Estimates for ideal, clean interfaces

| Formula | Theory | Remark | Result |
|---|---|---|---|
| I4/mmm Y2BiO2(101) on P63/mmc Re(0001) | surrogate r2SCAN+rVV10 | - | interface separation energy 1.8 J/m^2 |
| I-4 Zr3Te(110) on Cmcm YGe3(010) | surrogate r2SCAN+rVV10 | - | interface separation energy 4.2 J/m^2 |
| interface between Li (110) and N-terminated TaN (10$\bar{1}$2) (tungsten carbide type) | surrogate r2SCAN+rVV10 | this method has passed no lab check, and failed one on pairs that react | work of interfacial separation per unit area 2.5 J/m^2 |
| interface between Os (0001) and rutile-structured SnO$_{2}$ (100) | surrogate r2SCAN+rVV10 | this method failed a lab check: a work of adhesion's change between two substrates | work of interfacial separation per unit area 1.9 J/m^2 |
| Hf$_{2}$Si (211)/AgI (110) junction | surrogate r2SCAN+rVV10 | this method failed a lab check: work of separation | interface separation energy 1.4 J/m^2 |
| TaN (11$\bar{2}$0) [P$\bar{6}$2m]/MgSe$_{2}$ (100) junction | surrogate r2SCAN+rVV10 | this method failed a lab check: work of separation | interface separation energy 0.9 J/m^2 |
| VTc (100)/orthorhombic SrZrO$_{3}$ (010) junction | surrogate r2SCAN+rVV10 | this method failed a lab check: work of separation | interface separation energy 3.1 J/m^2 |
| Pbam Ru5Si3(010) on I4/mmm Gd2BiO2(103) | surrogate r2SCAN+rVV10 | - | interface separation energy 2.1 J/m^2 |
| Ti (10$\bar{1}$1)/Cr (100) junction | surrogate r2SCAN+rVV10 | - | interface separation energy 3.7 J/m^2 |
| KCuO$_{2}$ (010)/SrZn$_{2}$As$_{2}$ (10$\bar{1}$1) junction | surrogate r2SCAN+rVV10 | - | interface separation energy 0.3 J/m^2 |
| Pnma ZrPtGe(001) on Pmmn Cu3Al(001) | surrogate r2SCAN+rVV10 | - | interface separation energy 3 J/m^2 |
| LaH$_{2}$ (111)/HoTl (111) junction | surrogate r2SCAN+rVV10 | - | interface separation energy 1.5 J/m^2 |
| WP$_{2}$ (010)/V$_{2}$AlC (10$\bar{1}$0) junction | surrogate r2SCAN+rVV10 | - | interface separation energy 1.7 J/m^2 |
| ZrRu (111)/ZnSe (110) junction | surrogate r2SCAN+rVV10 | this method failed a lab check: work of separation | interface separation energy 2.1 J/m^2 |
| MgI$_{2}$ (01$\bar{1}$1)/BiAlO$_{3}$ (11$\bar{2}$0) junction | surrogate r2SCAN+rVV10 | - | interface separation energy 0.8 J/m^2 |
| BiO$_{2}$ (111)/PbCl$_{2}$ (001) junction | surrogate r2SCAN+rVV10 | - | interface separation energy 0.6 J/m^2 |
| LaSeF (10$\bar{1}$0)/MoO$_{3}$ (100) junction | surrogate r2SCAN+rVV10 | - | interface separation energy 0.4 J/m^2 |
| P63/m Nb3S4(10-10) on P-6m2 WN(10-12) | surrogate r2SCAN+rVV10 | - | interface separation energy 2.4 J/m^2 |
| interface between Hf (0001) and FeB-structured TiSi (110) | surrogate r2SCAN+rVV10 | this method has passed no lab check, and failed one on pairs that react | work of interfacial separation per unit area 3.2 J/m^2 |
| Pd$_{2}$Si (10$\bar{1}$0)/Na (110) junction | surrogate r2SCAN+rVV10 | - | interface separation energy 1.7 J/m^2 |
| Ta (110)/Ta$_{3}$Al$_{2}$C (110) junction | surrogate r2SCAN+rVV10 | - | interface separation energy 4.1 J/m^2 |
| interface between La (001) and wurtzite-structured AlN (10$\bar{1}$0) | surrogate r2SCAN+rVV10 | this method failed its lab check | work of interfacial separation per unit area 2.2 J/m^2 |
| LiTl (110)/InGaO$_{3}$ (0001) junction | surrogate r2SCAN+rVV10 | this method failed a lab check: work of separation | interface separation energy 1.6 J/m^2 |
| Nb$_{3}$Sn (100)/AlB2-type YSi$_{2}$ (10$\bar{1}$1) junction | surrogate r2SCAN+rVV10 | - | interface separation energy 3.1 J/m^2 |
| CaCO$_{3}$ (0001)/rhombohedral Ga$_{2}$O$_{3}$ (0001) junction | surrogate r2SCAN+rVV10 | - | interface separation energy 1.2 J/m^2 |
| NbO (100)/BaMoO$_{3}$ (111) junction | surrogate r2SCAN+rVV10 | - | interface separation energy 2.7 J/m^2 |
| LaTe (100)/LaRh$_{2}$ (111) junction | surrogate r2SCAN+rVV10 | - | interface separation energy 2 J/m^2 |
| LaH$_{2}$ (111)/MnAl (001) junction | surrogate r2SCAN+rVV10 | - | interface separation energy 1.9 J/m^2 |
| Ca$_{2}$Sn (001)/NaYS$_{2}$ (0001) junction | surrogate r2SCAN+rVV10 | - | interface separation energy 0.6 J/m^2 |
| CaSO$_{4}$ (010)/ScN (100) junction | surrogate r2SCAN+rVV10 | - | interface separation energy 0.7 J/m^2 |
| Zr$_{2}$Se (100)/RbHoO$_{2}$ (10$\bar{1}$4) junction | surrogate r2SCAN+rVV10 | this method failed a lab check: work of separation | interface separation energy 0.9 J/m^2 |
| P42/n Nb3Si(100) on P63/mmc Ti2AlN(0001) | surrogate r2SCAN+rVV10 | - | interface separation energy 4.1 J/m^2 |